Machine-learning estimates for real and hypothetical materials (not calculations)

Calculations on a-SiMgAlTiON (23.7 at.% Si, 5.8 at.% Mg, 3.6 at.% Al, 3.3 at.% Ti, 60.4 at.% O and 3.2 at.% N) with an ML model of a learned potential yield a density of 2.47 g/cm³.
Calculations on amorphous aluminum magnesium titanium silicon oxide (Mg/(Al+Mg+Ti+Si) = 0.19, Ti/(Al+Mg+Ti+Si) = 0.11, Si/(Al+Mg+Ti+Si) = 0.09) with an ML model of a learned potential yield a density of 2.94 g/cm³.